These calculated values have been blurred a little, so none is exact

| compound | space group | case | theory | remark | (-1/-2) defect level below the bottom of the conduction band [eV] |
|---|---|---|---|---|---|
| β-Ga2O3 | C2/m | Fe on Ga's site next to Li on Ga's site | approximate DFT-HSE06 | - | 1.66 |
| sinoite (disilicon dinitride oxide) | - | vacancy–Al defect pair (V_N–Al_Si) | approximate DFT-HSE06 | Al_Si–v_N can rearrange into a lower defect | 2.06 |